Output of a DFT surrogate for materials that may not exist

* monolayer BiOI on Ti3C2Cl2: ML-r2SCAN+rVV10 work of separation without relaxation 0.22 J/m²